Approximate values from a learned model (not calculations)

LaSeF in P-6m2; ML-DFT (r2SCAN); Debye temperature (Θ_D): 316 K
HfRhNi₂ in I4/mmm, No. 139; ML-DFT (r2SCAN); Debye temperature (Θ_D): 381 K
Tl2SnP in Pmmn; ML-DFT (r2SCAN); Debye temperature (Θ_D): 137 K
Rh3IrMo2 in P4/mmm; ML-DFT (r2SCAN); Debye temperature (Θ_D): 473 K
BaRuCoP₂ in I-4m2, No. 119; ML-DFT (r2SCAN); Debye temperature (Θ_D): 378 K
Mn₃AsTe₆ in Pm, No. 6; ML-r²SCAN+rVV10; Debye temperature (Θ_D): 180 K
SrZn₁₁ in I4₁/amd, No. 141; ML-DFT (r2SCAN); Debye temperature (Θ_D): 375 K
NiAlSi₄ in C2/m, No. 12; ML-DFT (r2SCAN); Debye temperature (Θ_D): 579 K
CaY₆Al₁₂Ag₁₅Pd₉ in Imm2, No. 44; ML-DFT (r2SCAN); Debye temperature (Θ_D): 294 K
PdRuP in Pnma, No. 62; ML-DFT (r2SCAN); Debye temperature (Θ_D): 373 K
C12H8O10As2W2 in P-1; ML-r²SCAN+rVV10; Debye temperature (Θ_D): 202 K
Ba₃NiTe₂O₉ in P-3m1, No. 164; ML-DFT (r2SCAN); Debye temperature (Θ_D): 436 K
Ti₁₄Al₂CuNi₂Ir₂ in Pm-3, No. 200; ML-DFT (r2SCAN); Debye temperature (Θ_D): 392 K
SbPb₂AuSe₄O₄ in P-1, No. 2; ML-r²SCAN+rVV10; Debye temperature (Θ_D): 179 K
La₂Cu₃Zn in Fmmm, No. 69; ML-DFT (r2SCAN); Debye temperature (Θ_D): 170 K
MgSc2TlOs3 in Cmcm; ML-DFT (r2SCAN); Debye temperature (Θ_D): 274 K
La₅Ti₃N₈ in R-3m, No. 166; ML-DFT (r2SCAN); Debye temperature (Θ_D): 490 K
BaCa2B2 in Cmcm; ML-DFT (r2SCAN); Debye temperature (Θ_D): 243 K
Hf₄CoIrP₂ in Pm, No. 6; ML-DFT (r2SCAN); Debye temperature (Θ_D): 351 K
HfPtGa₂ in Cc, No. 9; ML-DFT (r2SCAN); Debye temperature (Θ_D): 296 K
strontium yttrium tantalate (Sr₂YTaO₆) in C2/m, No. 12; ML-DFT (r2SCAN); Debye temperature (Θ_D): 465 K
CsNa2BO3 in Pmmn; ML-DFT (r2SCAN); Debye temperature (Θ_D): 330 K
Sr₈Y₂Ba in C2/m, No. 12; ML-DFT (r2SCAN); Debye temperature (Θ_D): 136 K
ErHg in Pm-3m, No. 221; ML-DFT (r2SCAN); Debye temperature (Θ_D): 181 K